Estimated by a model fitted to DFT

- germanium, Na interstitial beside N in place of one Ge atom: ML-predicted HSE06 charge-conserving binding energy for N_Ge(-1) + Na_i(+1) → N_Ge–Na_i(0) 0.91 eV
- InGaZnO4 (P2/m), nearest-neighbour configuration of Ti occupying one In site and an empty Ga lattice site, an ordered alloy: ML-HSE06 fixed-charge binding energy (q = +1) 0.22 eV
- bixbyite In2O3 (Ia-3), complex of Al at an In site and Sc on the In site: estimated HSE06 stabilization energy of the pair in Al_In(+1) + Sc_In(0) → Al_In–Sc_In(+1) 0.15 eV
- α-Al2O3 (R-3c), Be on Al's site next to Hf on Al's site: ML-HSE06 (remark: shallow levels aren't counted) energy of the +2/+1 transition above the valence band top 0.47 eV
- HfZrO4 (Pc), substitutional K on the Zr site in the first coordination shell of Sc occupying one Hf site, an ordered alloy: surrogate HSE06 (remark: shallow levels aren't counted) +1/0 thermodynamic level (from VBM) 0.76 eV
- 3C-SiC, complex of Au on the Si sublattice and a single Cu interstitial at nearest-neighbour separation: estimated HSE06 binding energy (positive if they attract) (Fermi level at the valence band's top) 0.53 eV
- α-quartz SiO2 (P3221), single K interstitial paired with the V_O defect at nearest-neighbour distance: ML-predicted HSE06 binding energy (attraction positive) for v_O(+2) + K_i(+1) → v_O–K_i(+3) -1.18 eV
- wurtzite AlN (P63mc), single Si atom replacing N next to the Nb-on-Al substitution: ML-estimated HSE06 association energy for Nb_Al(+2) + Si_N(0) → Nb_Al–Si_N(+2) 0.93 eV
- ferroelectric orthorhombic HfO2, extra, interstitial Co atom beside a Sr atom occupying a Hf site: ML-HSE06 energy released by the reaction Sr_Hf(-2) + Co_i(0) → Sr_Hf–Co_i(-2) 0.44 eV
- tetragonal SrTiO3 (I4/mcm), Cu_i interstitial paired with interstitial F: ML-predicted HSE06 (remark: shallow levels aren't counted) transition level above valence band (+2/+1) 0.79 eV
- diamond, nearest-neighbor pair of an extra, interstitial H atom and Bi substituting for C: estimated HSE06 pair binding energy (Bi_C(-1) + H_i(0) → Bi_C–H_i(-1)) 0.9 eV
- fluorite-type CoSi2, In_Si + V_Si complex: estimated r2SCAN energy barrier for diffusion (excluding formation) 2.27 eV
- monoclinic ZrO2, interstitial Li next to interstitial Ni: ML-estimated HSE06 binding energy of the complex formed via Li_i(0) + Ni_i(-1) → Li_i–Ni_i(-1) 0.65 eV
- zinc-blende ZnSe, Sr in interstitial configuration, q = +2: surrogate r2SCAN migration barrier 1.28 eV
- HfSiO4 (I41/amd), Cl_i defect as a nearest neighbour of a single Ni atom replacing Hf: surrogate HSE06 binding energy (attraction positive) for Ni_Hf(-2) + Cl_i(+1) → Ni_Hf–Cl_i(-1) 2.35 eV
- SiGe, ordered as zinc blende (the real alloy is random), complex of substitutional Mg on the Si site and F at a site normally held by Ge at nearest-neighbour separation: surrogate HSE06 (remark: shallow levels aren't counted) +1/0 charge-state transition energy above the VBM 0.63 eV
- TiO2, Ta_int in the +5 charge state, rutile: surrogate r2SCAN activation energy for migration 1.36 eV
- Sc2O3, -1 state of As_int, bixbyite: ML-estimated HSE06 migration barrier 1.19 eV
- litharge-type SnO, Zr on Sn's site next to interstitial C: estimated HSE06 charge-neutral pair binding energy 0.4 eV
- β-Ga2O3, Mo-on-Ga substitution with an empty O lattice site as its nearest neighbour: estimated HSE06 (remark: shallow levels aren't counted) depth of the +4/+3 level below the CBM 2.7 eV
- α-quartz GeO<sub>2</sub> (P3<sub>1</sub>21), Te dopant on an O site complexed with vanadium at an interstitial site: surrogate HSE06 (remark: shallow levels aren't counted) E<sub>c</sub> − ε(3+/2+) 4.65 eV
- wurtzite ZnO, 1NN complex of an interstitial N atom with a single Li atom replacing Zn: estimated HSE06 binding energy, neutral complex from neutral partners 2.28 eV
- zinc-blende InP (F-43m), nearest-neighbour pair of Li at a site normally held by In and substitutional Cd on the In site: ML-estimated HSE06 defect-pair binding energy for Cd_In(-1) + Li_In(0) → Cd_In–Li_In(-1) 0.3 eV
- Si-I, Pt_Si substitution next to interstitial silicon: estimated HSE06 binding energy (positive if they attract) (between neutral defects) 2.51 eV
- rhombohedral LaAlO3 (R-3c), nearest-neighbor pair of substitutional antimony on the aluminum sublattice and niobium at a lanthanum site: ML-predicted HSE06 binding energy (positive if they attract) (Nb_La(0) + Sb_Al(+2) → Nb_La–Sb_Al(+2)) 0.43 eV
- wurtzite GaN, Ag_Ga-Ca_Ga pair: ML-estimated HSE06 (remark: shallow levels aren't counted) transition level above valence band (-1/-2) 1.38 eV
- rock-salt MgO, Ge on Mg's site next to interstitial K: ML-predicted HSE06 Fermi-level-dependent binding energy at the valence band's top -0.64 eV
- wurtzite BeO, vacancy on the Be sublattice and the As_O substitutional defect side by side: ML-HSE06 defect-pair binding energy for As_O(+3) + v_Be(+1) → As_O–v_Be(+4) 5.87 eV